According to ML-HSE, Tl2PCl5 (I4mm) has an estimated energy gap of 3.7 eV.
According to ML-r²SCAN+rVV10 with HSE06 band edges, monolayer WS2 on Cu3Au(111) (remark: this method failed a lab check) has an n-type SBH of 0.6 eV.
According to ML-HSE06+SOC, Al0.0625Ga0.9375As/ZnSe0.8125Te0.1875 on GaAs(001) (remark: this method failed a lab check) has a valence band offset E_v(Al0.0625Ga0.9375As) − E_v(ZnSe0.8125Te0.1875) of 0.5 eV.
According to an ML model of the study of adsorption in HSE06 (starting from r²SCAN's structures), the (110) surface of ordered AgIn0.5Ga0.5O2 (I-4) has a ΔE_H* (HSE06) of -0.8 eV.
At the ML-r²SCAN+rVV10 level, Rb12Zn4I5Cl15 (I4/mcm) shows a conduction-band effective mass of 0.5 m₀.
At the ML-r²SCAN+rVV10 with HSE06 band edges level, Au (111)/single-layer PbI2 (remark: this method failed a lab check) shows an n-type SBH of 0.3 eV.
According to ML-r²SCAN, In6NbCs12As9 (P-1) has an electronic dielectric constant of 6.6.
At the ML-r²SCAN+rVV10 with HSE06 band edges level, Cu3Au (111) in contact with CaTiO3 (100) shows an n-type SBH of 0.3 eV.
At the ML-r²SCAN with HSE06's shift level, a-Al2O3-Bi2O3-TiO2 (36.1 mol% TiO2 and 20.5 mol% Bi2O3, balance Al2O3) (remark: a learned potential made the glass; this method failed a lab check) shows an estimated optical band gap (Tauc) of 4.0 eV.
According to ML-r²SCAN+rVV10, BaB2Se4 (Cc) has a shear modulus μ of 15 GPa.
At the ML-r²SCAN+rVV10 level, SrTiO3 (110) on top of rhombohedral Al2O3 (01-12), fit 2 (remark: this method failed a lab check) shows a work of separation (WoS) of 1.6 J/m².
According to ML-r²SCAN+rVV10, ZnCsSb (P-6m2) has a conduction-band effective mass of 0.23 m₀.
According to ML-HSE, Fe2CaBa4O6Se2 (P-4m2) has an estimated energy gap of 3.2 eV.
According to ML-r²SCAN+U, Ge2Si4O9F2 (P-3m1) has a shear modulus μ of 29 GPa.
At the ML-r²SCAN level, the (110) surface of AgPd4Ca (P4/mmm) shows a workfunction of 4.1 eV.
At the ML-r²SCAN+rVV10 level, a-GeO2-In2O3 (32.5 mol% In2O3, balance GeO2) (remark: a learned potential made the glass) shows a mass density (ρ) of 5.6 g/cc.
At the ML-r²SCAN+rVV10 level, amorphous Ta75Nb22Ti3 oxide (remark: a learned potential made the glass) shows an elastic modulus of 86 GPa.
According to ML-r²SCAN+rVV10, a-Si0.74B0.26OxNy (N/(N+O) = 0.36) (remark: a learned potential made the glass) has a formation energy of -2.1 eV per atom.
According to ML-r²SCAN+rVV10, Fe2B (101) on top of NbRu (101) (remark: this method failed a lab check) has a work of separation (WoS) of 4.5 J/m².
At the ML-r²SCAN level, a-B2O3-SiO2-Al2O3 (45.5 mol% B2O3 and 6.1 mol% Al2O3, balance SiO2) (remark: a learned potential made the glass) shows a static relative permittivity of 3.7.
According to ML-r²SCAN+D3, a-Ga2Ge44Te54 (remark: a learned potential made the glass) has a formation energy of 0.0 eV per atom.
According to ML-r²SCAN, Ga3Mg4RhLa2 (P-4m2) has a Drude plasma energy ħΩ_p of 3.6 eV.
At the ML-r²SCAN+rVV10 level, the (10-11) surface of Rb2SeS3 (P63/mmc) shows a VBM depth below vacuum of 4.3 eV.
At the ML-r²SCAN level, the (01-12) surface of HfAc2P2N6 (R-3m) shows a VBM depth below vacuum of 3.5 eV.
According to ML-r²SCAN, the (11-20) surface of Zr5Y2B4N4 (P3m1) has a γ_surf of 2.3 J/m².
At the ML-r²SCAN+rVV10 level, amorphous P2O5/K2O-doped SrO (12.3 mol% P2O5 and 4.7 mol% K2O) (remark: a learned potential made the glass) shows a mass density (ρ) of 4.2 g/cc.
According to ML-r²SCAN+rVV10, amorphous Si97Al3 oxide (remark: a learned potential made the glass) has a mass density (ρ) of 2.2 g/cc.
At the ML-r²SCAN level, Pd2Cu3O5 (P-4m2) shows an estimated energy gap of 0.1 eV.
At the ML model of the study of a defect (r²SCAN, against HSE06's band edges, with one trapped carrier's self-interaction removed) level, Si on Al's site in AlN (Fm-3m) (remark: further charges may be stable) shows a defect formation energy at mid-gap under the most favorable growth conditions of 2.1 eV.
According to ML-rev-vdW-DF2, silicon tetrachloride (C2/c) has an estimated energy gap of 5.2 eV.
At the ML-r²SCAN with HSE06 band edges level, LaNi3 on c-BN(110) (remark: this method failed a lab check) shows an n-type SBH of 2.3 eV.
At the ML-HSE level, the (103) surface of Ba2TiS4 (I4/mmm) (from the bulk band edges) shows a VBM depth below vacuum of 5.8 eV.